# Values estimated by a neural network for materials that may not exist (not calculations)

ML-HSE06 with spin–orbit coupling run on In0.5Ga0.5As/In0.875Al0.125P on AlSb(001) (remark: this method failed a lab check) finished: electron barrier from the first layer into the second = 0.53 eV
ML-HSE06 with spin–orbit coupling run on GaAs/In0.25Al0.125Ga0.625As heterojunction, strained to InP (110) (remark: this method failed a lab check) finished: electron barrier from the first layer into the second = 0.07 eV
ML-HSE06 with spin–orbit coupling run on GaP0.1875As0.8125/In0.0625Al0.0625Ga0.875As heterojunction, strained to GaAs0.75P0.25 (110) (remark: this method failed a lab check) finished: electron barrier from the first layer into the second = -0.11 eV
ML-HSE06 with spin–orbit coupling run on GaSb/Ga0.1875Al0.8125Sb heterojunction, strained to InAs (001) (remark: this method failed a lab check) finished: electron barrier from the first layer into the second = 0.37 eV
ML-HSE06 with spin–orbit coupling run on In0.5Ga0.5As0.5625P0.4375/Ga0.125Al0.875P heterojunction, strained to GaP (001) (remark: this method failed a lab check) finished: electron barrier from the first layer into the second = -0.16 eV
ML-HSE06 with spin–orbit coupling run on GaSb0.6875As0.3125/In0.0625Al0.5625Ga0.375As0.5Sb0.5 heterojunction, strained to InP (001) (remark: this method failed a lab check) finished: electron barrier from the first layer into the second = 0.38 eV
ML-HSE06 with spin–orbit coupling run on In0.1875Ga0.8125As0.6875Sb0.3125/In0.625Al0.0625Ga0.3125As on InP(001) (remark: this method failed a lab check) finished: electron barrier from the first layer into the second = -0.24 eV
ML-HSE06 with spin–orbit coupling run on In0.4375Ga0.5625As0.625P0.375/Zn0.75Mg0.25S0.25Se0.75 heterojunction, strained to Ge (110) (remark: this method failed a lab check) finished: electron barrier from the first layer into the second = 0.23 eV
ML-HSE06 with spin–orbit coupling run on In0.3125Ga0.6875As0.75Sb0.25/In0.5Ga0.5As0.875P0.125 on InP(001) (remark: this method failed a lab check) finished: electron barrier from the first layer into the second = -0.06 eV
ML-HSE06 with spin–orbit coupling run on GaSb0.4375As0.5625/AlSb0.3125As0.6875 heterojunction, strained to In0.1875Al0.8125P (001) (remark: this method failed a lab check) finished: electron barrier from the first layer into the second = -0.33 eV
ML-HSE06 with spin–orbit coupling run on Ge0.875Si0.125/Ge0.3125Si0.6875 heterojunction, strained to Si0.21875Ge0.78125 (001) (remark: this method failed a lab check) finished: electron barrier from the first layer into the second = -0.51 eV
ML-HSE06 with spin–orbit coupling run on Si0.09375Ge0.875Sn0.03125/AlP heterojunction, strained to GaAs (001) (remark: this method failed a lab check) finished: electron barrier from the first layer into the second = -0.46 eV